A fitted model's guesses for materials that may not exist:

[ML-r²SCAN] Sr₂TiNb₁₂Al₂₇Ni₁₂ (#132): spin polarisation P(E_F) = 2 %